ZnF2(100) (rutile structure)–Re(0001) interface by ML-r2SCAN+rVV10 (remark: this method failed a lab check) → interfacial cleavage energy 0.98 J m⁻²
Re(0001) on BeO(10−10) (wurtzite structure) by ML-r2SCAN+rVV10 (remark: this method failed a lab check) → interfacial cleavage energy 0.88 J m⁻²
Y2Si2O7(110) (thortveitite structure)–Al(111) interface by ML-r2SCAN+rVV10 (remark: this method failed a lab check) → interfacial cleavage energy 0.84 J m⁻²
BaF2(111) (fluorite structure)–Ag(001) interface by ML-r2SCAN+rVV10 (remark: this method failed a lab check) → interfacial cleavage energy 0.43 J m⁻²
OsB2(110) (ruthenium diboride structure)–Ru(0001) interface by ML-r2SCAN+rVV10 (remark: this method failed a lab check) → interfacial cleavage energy 4.77 J m⁻²
N-terminated Ta2N(11−21) (ε-Fe2N structure)–Pt(001) interface by ML-r2SCAN+rVV10 (remark: this method failed a lab check) → interfacial cleavage energy 3.49 J m⁻²
LiCl(001) (rock salt structure)–Cu3Au(111) interface by ML-r2SCAN+rVV10 (remark: this method failed a lab check) → interfacial cleavage energy 0.39 J m⁻²
CaSnO3(001) (orthorhombic perovskite structure)–NiAl(110) interface by ML-r2SCAN+rVV10 (remark: this method failed a lab check) → interfacial cleavage energy 2.05 J m⁻²
YB-terminated YB2(11−21) (aluminium diboride structure)–Ca(111) interface by ML-r2SCAN+rVV10 (remark: this method failed a lab check) → interfacial cleavage energy 1.83 J m⁻²
CeO2(111) (fluorite structure)–Nb(110) interface by ML-r2SCAN+rVV10 (remark: this method failed a lab check) → interfacial cleavage energy 2.73 J m⁻²
TiSi(110) (FeB structure)–W(110) interface by ML-r2SCAN+rVV10 (remark: this method failed a lab check) → interfacial cleavage energy 4.13 J m⁻²
Y(0001) on LiGaO2(010) (β-NaFeO2 structure) by ML-r2SCAN+rVV10 (remark: this method failed a lab check) → interfacial cleavage energy 2.86 J m⁻²
Ta2Si(101) (CuAl2 structure)–Pd(111) interface by ML-r2SCAN+rVV10 (remark: this method failed a lab check) → interfacial cleavage energy 4.88 J m⁻²
HfO2(001) (baddeleyite structure)–Tl(0001) interface by ML-r2SCAN+rVV10 (remark: this method failed a lab check) → interfacial cleavage energy 0.54 J m⁻²
Li(110) on Ti-ended PbTiO3(100) (tetragonal perovskite structure) by ML-r2SCAN+rVV10 (remark: this method failed a lab check) → interfacial cleavage energy 1.93 J m⁻²
Sr-terminated SrMoO3(001) (cubic perovskite structure)–Sb(0001) interface by ML-r2SCAN+rVV10 (remark: this method failed a lab check) → interfacial cleavage energy 0.80 J m⁻²
MoC(10−10) (tungsten carbide structure)–Ti(0001) interface by ML-r2SCAN+rVV10 (remark: this method failed a lab check) → interfacial cleavage energy 6.19 J m⁻²
HfO2(−111) (baddeleyite structure)–TiAl(101) interface by ML-r2SCAN+rVV10 (remark: this method failed a lab check) → interfacial cleavage energy 1.67 J m⁻²
Si-terminated La2SiO5(010) (X1 oxyorthosilicate structure)–Ag(111) interface by ML-r2SCAN+rVV10 (remark: this method failed a lab check) → interfacial cleavage energy 0.64 J m⁻²
Ni2Si(210) (Co2Si structure)–Pd(001) interface by ML-r2SCAN+rVV10 (remark: this method failed a lab check) → interfacial cleavage energy 4.04 J m⁻²
Ag(001) on SiO2(100) (rutile structure) by ML-r2SCAN+rVV10 (remark: this method failed a lab check) → interfacial cleavage energy 0.38 J m⁻²
Bi2O3(−101) (bismite structure)–Sn(100) interface by ML-r2SCAN+rVV10 (remark: this method failed a lab check) → interfacial cleavage energy 0.48 J m⁻²
Ir(001) on YAlO3(010) (orthorhombic perovskite structure) by ML-r2SCAN+rVV10 (remark: this method failed a lab check) → interfacial cleavage energy 2.34 J m⁻²
NaTaO3(001) (orthorhombic perovskite structure)–Ag(001) interface by ML-r2SCAN+rVV10 (remark: this method failed a lab check) → interfacial cleavage energy 0.63 J m⁻²